ML-r²SCAN predicts that Tm₅Lu₃O₁₂ in R-3, no. 148 has a formation energy of -3.92 eV/atom.

ML-HSE06 gives Sn₂TaO₅N in Pca2₁, no. 29 a formation energy of -1.74 eV/atom.

ML-r²SCAN gives La2Mn2Zn3Cr3O15 in P-1 a formation energy of -2.41 eV/atom.

ML-r²SCAN predicts that Ba₁₄CaAl₂In₂₀PtAu in R3m, no. 160 has a formation energy of -0.58 eV/atom.